Surrogate-model predictions

Crystal & Functional & Remark & Work of separation [J/m²] \\
\hline
monoclinic Pd5B2(100) on top of orthorhombic SnS(100) & surrogate r2SCAN+rVV10 & this method failed a lab check: work of separation & 1.57 \\
cubic InTe(100) on top of orthorhombic ScGe(010) & surrogate r2SCAN+rVV10 & - & 1.15 \\
hexagonal CrSb(10-10) on top of monoclinic LuTaO4(010) & surrogate r2SCAN+rVV10 & this method failed a lab check: work of separation & 0.23 \\
Fm-3m Al(100) on Fm-3m Co2FeAl(111) & surrogate r2SCAN+rVV10 & - & 4.21 \\
Imm2 Cu2GeTe3(010) on R-3m RbPrSe2(0001) & surrogate r2SCAN+rVV10 & this method failed a lab check: work of separation & 0.36 \\
trigonal ZrSe2(0001) on top of TiO2(112) (I41/amd) & surrogate r2SCAN+rVV10 & - & 0.2 \\
Rh(111) on Si-terminated RuSi(111) & surrogate r2SCAN+rVV10 & this method has passed no lab check, and failed one on pairs that react & 4.61 \\
Pd(111) on Ti-ended Ti5Si3(10−11) (Mn5Si3 structure) & surrogate r2SCAN+rVV10 & this method has passed no lab check, and failed one on pairs that react & 4.63 \\
cubic HoTl(110) on top of tetragonal HgCdTe2(112) [zincblende (110)] & surrogate r2SCAN+rVV10 & this method failed a lab check: work of separation & 1.44 \\
Fd-3m LiGa(111) on C2/m NbSb2(20-1) & surrogate r2SCAN+rVV10 & - & 1.05 \\
monoclinic GdTaO4(11-1) on top of tetragonal Na2HgO2(001) & surrogate r2SCAN+rVV10 & - & 0.59 \\
cubic TmTl(111) on top of cubic LaRh2(111) & surrogate r2SCAN+rVV10 & - & 2.97 \\
orthorhombic LaYO3(110) on top of cubic Mg2GeO4(111) & surrogate r2SCAN+rVV10 & - & 2.58 \\
cubic LaS(100) on top of orthorhombic FeP2(101) & surrogate r2SCAN+rVV10 & this method failed a lab check: work of separation & 2.54 \\
cubic Rh(100) on top of tetragonal Gd2BiO2(001) & surrogate r2SCAN+rVV10 & - & 3.8 \\
R-3c LaCuO3(01-12) on Cmmm BiTi8O7(010) & surrogate r2SCAN+rVV10 & - & 4.81 \\